# Estimates from a network trained on simulations for real and hypothetical materials (not simulated directly)

- ScInSnF6 in P3m1: ML-r2SCAN+rVV10 (remark: without LO-TO splitting) top zone-centre optical mode 520 cm⁻¹
- W2BaCs2O8 in R-3m: ML-r²SCAN bulk modulus 34.0 GPa
- NbSb2(20-1)/hexagonal BN(0001): ML-r2SCAN+rVV10 with HSE06 band edges (remark: this method failed a lab check) Ec − EF at the interface 3.45 eV
- Co4LiSb3Te4 in C222: ML-r²SCAN enthalpy of formation -0.18 eV per atom
- Ge5P3S3 in Fdd2: ML-r2SCAN+rVV10 (remark: without LO-TO splitting) top zone-centre optical mode 430 cm⁻¹
- melt-quenched amorphous Al–Sc–Sb (50 at.% Al, 7 at.% Sc and 43 at.% Sb): ML-r2SCAN+rVV10 (remark: a learned potential made the glass) density 4.78 g/cm³
- Na3YCl6 (sodium yttrium chloride) in P2_1/c: ML-HSE06 estimated energy gap 6.63 eV
- Sn2Cu6Al3Zr3Ca3 in Pnma, interchange of one Al atom and one Ca atom, charge: 0: ML-r²SCAN ΔE for site exchange of a nearby atom pair 1.63 eV
- melt-quenched amorphous Ta–Te (29 at.% Ta and 71 at.% Te): ML-r2SCAN+rVV10 (remark: a learned potential made the glass) energy of formation from the elements -0.25 eV per atom
- Te11Ru3W4 in Amm2: ML-r2SCAN+rVV10 enthalpy of formation -0.13 eV per atom
- Sr5Si3 on 3C-SiC(001): ML-r2SCAN with HSE06 band edges (remark: this method failed a lab check) Ec − EF at the interface 0.47 eV
- ErPt3 on AlP(110): ML-r²SCAN interfacial energy per unit area (γ_int) 0.43 J/m2
- HoRh(110)/Li(100): ML-r2SCAN+rVV10 (remark: this method failed a lab check) work per unit area to separate the interface into two free surfaces 1.63 J/m2
- melt-quenched amorphous Si–As–Te (6 at.% Si, 16 at.% As and 78 at.% Te): an ML model of a learned potential density 5.43 g/cm³
- melt-quenched amorphous W–Ga–Te (6 at.% W, 5 at.% Ga and 89 at.% Te): ML-r2SCAN+rVV10 (remark: a learned potential made the glass) Young's modulus E 20.2 GPa
- melt-quenched amorphous Si-Nb-O-N (cation ratio Si:Nb = 74:26, N/(N+O) = 0.36): an ML model of a learned potential density 3.28 g/cm³
- Zr2LaB10 in P-3m1, interchange of one B atom and one La atom, charge: 0: ML-r²SCAN ΔE for site exchange of a nearby atom pair 10.54 eV
- Sr2SiO4 in P21: ML-r²SCAN modulus of rigidity 41.9 GPa
- Er3Li8Na3O10 in C2/c: ML-r²SCAN modulus of rigidity 62 GPa
- Cu2MgSiSe4(110)/AlInAs2(100) [zincblende (110)] heterojunction: ML-r2SCAN+rVV10 with HSE06 band edges ΔEv (Cu2MgSiSe4 relative to AlInAs2) -0.35 eV
- HfCaSi2O7 (001) in C2: ML-RPBE adsorption energy of atomic hydrogen at the GGA-RPBE level 0.51 eV
- SbO5V in P2_12_12_1, antimony-on-vanadium antisite defect (Sb_V): ML-DD-RSH-CAM (remark: further charges may be stable) (0/+) defect level above the top of the valence band 2.14 eV
- Y12InSi7Pt4 in P2/c: ML-r²SCAN modulus of rigidity 43.6 GPa
- Rb5H9Pt2 in Cmce: ML-r²SCAN (remark: without LO-TO splitting) top zone-centre optical mode 2142 cm⁻¹
- La2NiPtO6 in P21/c, (10-2) surface: ML-r²SCAN surface energy per unit area 1.52 J/m2
- Pt2ZrSc2 in P4/mbm: ML-r²SCAN modulus of rigidity 30.9 GPa
- melt-quenched amorphous Ge–Sb–Te–Se (43 at.% Ge, 33 at.% Sb, 9 at.% Te and 15 at.% Se): ML-r2SCAN+rVV10 (remark: a learned potential made the glass) energy of formation from the elements 0.07 eV per atom
- GaPd12La4 (110) in Im-3m: ML-RPBE adsorption energy of atomic nitrogen at the GGA-RPBE level 0.40 eV
- melt-quenched amorphous Ge–Si–Se (42 at.% Ge, 9 at.% Si and 49 at.% Se): an ML model of a learned potential density 4.35 g/cm³
- ReO3 on H-terminated diamond(111): ML-r2SCAN with HSE06 band edges (remark: this method failed a lab check) Ec − EF at the interface 4.83 eV
- amorphous Se58Y42 oxynitride with 38% N: ML-r²SCAN (remark: a learned potential made the glass) form. energy -1.86 eV per atom
- Rh2RuNi8 in C2/m: ML-r²SCAN modulus of rigidity 104 GPa